Machine-learning estimates, not calculations

{"formula": "VIr3(100) deposited on ditantalum nitride (0001)", "xc": "ML-estimated r²SCAN+rVV10", "separation work [J/m^2]": 6.96}
{"formula": "Fm-3m NdSb(100) on Pm-3m YbHg(100)", "xc": "ML-estimated r²SCAN+rVV10", "separation work [J/m^2]": 1.41}